Surrogate-model predictions

Within surrogate HSE06, the Al_Ga-Br_P complex in cubic GaP (remark: shallow levels aren't counted) is found to have a transition level for +2/+1 relative to the VBM of 1.48 eV.
Within surrogate HSE06, Hf on B's site next to interstitial N in h-BN (remark: shallow levels aren't counted) is found to have a +1/0 thermodynamic level (from VBM) of 0.95 eV.
A Cl atom at an interstitial site beside Sc replacing an O atom in cubic Sc2O3 in Ia-3 was studied in ML-estimated HSE06 (remark: shallow levels aren't counted), where its +6/+4 ionization level above the VBM equals 1.7 eV.
The nearest-neighbour configuration of Hf on the Ge sublattice and Sc at a site normally held by Si in zinc-blende SiGe in F-43m (an ordered alloy) was studied in ML-predicted HSE06 (remark: shallow levels aren't counted), where its transition level for 0/-1 relative to the VBM equals 0.17 eV.
Interstitial Cu in the first coordination shell of Ti substituting for Ga in wurtzite GaN in P63mc was studied in ML-predicted HSE06 (remark: shallow levels aren't counted), where its thermodynamic +2/+1 level above the valence band equals 2.2 eV.
A cobalt atom at an interstitial site paired with a manganese interstitial in diamond was studied in ML-HSE06 (remark: shallow levels aren't counted), where its 0/-1 level relative to the VBM equals 5.22 eV.
A complex of barium at a hafnium site and gallium in place of one hafnium atom in hafnon, HfSiO4 was studied in ML-HSE06 (remark: shallow levels aren't counted), where its 0/-1 level relative to the VBM equals 0.84 eV.
An O atom occupying a Hf site beside a Nb atom occupying a Hf site in monoclinic HfO2 was studied in surrogate HSE06 (remark: shallow levels aren't counted), where its +3/+2 thermodynamic level (from VBM) equals 0.78 eV.
Se on the S sublattice and a single Si atom replacing Zn side by side in zinc-blende ZnS was studied in estimated HSE06 (remark: shallow levels aren't counted), where its transition level for +2/0 relative to the VBM equals 2.26 eV.
A lithium atom occupying a zinc site beside a boron atom occupying an indium site in InGaZnO4 in P2/m (an ordered alloy) was studied in estimated HSE06 (remark: shallow levels aren't counted), where its location of ε(+1/0) above the valence band edge equals 0.41 eV.
Within ML-HSE06, Ga at a site normally held by In as a nearest neighbour of the N interstitial in bixbyite In2O3 (remark: shallow levels aren't counted) is found to have a E(+1/0) − E_VBM of 2.12 eV.
Within surrogate HSE06, the Ag_Zr-Be_Zr pair in monoclinic ZrO2 in P21/c (remark: shallow levels aren't counted) is found to have a ε(+1/0) referenced to the valence band edge of 0.6 eV.
Within surrogate HSE06, one Cl atom in place of a host Te atom directly beside Sb at a site normally held by Cd in zinc-blende CdTe (remark: shallow levels aren't counted) is found to have a (+2/0) level measured from the valence band maximum of 1.33 eV.
A complex of one Br atom in place of a host O atom and one B atom in place of a host Ti atom at nearest-neighbour separation in tetragonal SrTiO3 was studied in ML-estimated HSE06 (remark: shallow levels aren't counted), where its transition level above valence band (+3/+2) equals 0.53 eV.
The nearest-neighbour pair of a single O atom replacing As and Ca substituting for Ga in zinc-blende GaAs in F-43m was studied in ML-estimated HSE06 (remark: shallow levels aren't counted), where its location of ε(0/-2) above the valence band edge equals 1.26 eV.
Within ML-estimated HSE06, interstitial N beside a Sc_La substitution in hexagonal La2O3 (remark: shallow levels aren't counted) is found to have a +1/-1 level relative to the VBM of 2.63 eV.
Substitutional Nb on the In sublattice next to interstitial F in zinc-blende InP was studied in ML-HSE06 (remark: shallow levels aren't counted), where its ε(+1/0) above the valence band maximum equals 1.06 eV.
Ru on the Si site next to a missing C atom in 4H-SiC was studied in ML-HSE06 (remark: shallow levels aren't counted), where its ε(+2/+1) above the valence band maximum equals 0.64 eV.
Within estimated DFT-HSE06, a pair made of an interstitial vanadium atom and a hafnium substitutional on germanium in alpha-quartz germanium dioxide (remark: shallow levels aren't counted) is found to have an acceptor ionization energy (0/-) of 4.97 eV.
Within surrogate HSE06, the Br_S-F_S pair in bulk 2H-MoS2 (remark: shallow levels aren't counted) is found to have a +1/0 level relative to the VBM of 0.82 eV.
A complex of interstitial silicon and vanadium at an interstitial site in c-Si was studied in ML-estimated HSE06 hybrid DFT (remark: shallow levels aren't counted), where its charge-state transition level (0/-1) referenced to the VBM equals 1.1 eV.
Ga occupying one W site as a nearest neighbour of the S vacancy in 2H-WS2 was studied in ML-HSE06 (remark: shallow levels aren't counted), where its location of ε(0/-1) above the valence band edge equals 0.56 eV.
A Te atom occupying a N lattice site neighboring a vanadium interstitial in β-silicon nitride in P63/m, #176 was studied in ML-estimated HSE06 (remark: shallow levels aren't counted), where its trap level Et − Ev (+3/+2) equals 1.55 eV.
P on the La sublattice paired with one Be atom in place of a host La atom at nearest-neighbour distance in rhombohedral LaAlO3 was studied in surrogate HSE06 (remark: shallow levels aren't counted), where its thermodynamic -1/-3 level above the valence band equals 4.33 eV.